ML estimates for known or invented materials

[ML-r2SCAN+rVV10 with HSE06 band edges] interface between Pd(001) and Y2Si2O7(110): Schottky barrier Φn = 3.06 eV
[ML-r2SCAN+rVV10] tetragonal Ge2Te3 [P4/nbm]: mh* = 0.54 m_0
[ML-r2SCAN+rVV10] MoO3(100)/CuGaS2(110) junction (remark: this method failed a lab check): work of separation = 0.39 J/m2
[ML-HSE] Na2SrCl4 [Cmcm]: optical dielectric constant = 2.55
[ML-r²SCAN] tetragonal AuLa3O4 [P4/mmm], (201)-oriented surface: specific surface energy = 0.66 J/m2
[ML-r2SCAN+rVV10] La(001) on V-ended VB2(0001) (aluminium diboride structure) (remark: this method failed a lab check): work of separation = 2.94 J/m2
[ML-r2SCAN+rVV10] interface between Rh(111) and V-terminated V3Si(001) (remark: this method failed a lab check): work of separation = 5.31 J/m2
[ML-r2SCAN+rVV10] triclinic TiTl4CS6 [P-1], (100)-oriented surface: specific surface energy = 0.25 J/m2
[ML-r2SCAN+rVV10 with HSE06 band edges] monoclinic ScBiS3 [P2_1/m], substitutional zirconium impurity at the scandium site (remark: further charges may be stable): (0/+1) donor level above the valence band = 1.72 eV
[ML-r²SCAN] tetragonal Ni4TiZr2Sb4 [I-42m], at 300 K: lattice thermal conductivity κ_pure of isotopically pure material = 8.9 W/(m K)
[ML-r2SCAN with HSE06's shift] amorphous W55Al31P14 oxide (remark: a learned potential made the glass; this method failed a lab check): estimated Tauc gap = 4.31 eV
[ML-r²SCAN] tetragonal KBH4, (100)-oriented surface, from the bulk band edges: ionization potential (IP) = 7.21 eV
[ML-r²SCAN] tetragonal W2Mo3C30S25 [I-42m]: bulk modulus B0 = 33.6 GPa
[ML-r2SCAN+U] CoAl4B2O10 [P21/c]: mh* = 13.8 m_0
[ML-RPBE] cubic Rh3Si [Pm-3n], (100)-oriented surface: E_ads of OH (RPBE) = 0.08 eV
[ML-HSE] triclinic NiCaP2O7 [P-1]: optical dielectric constant = 2.85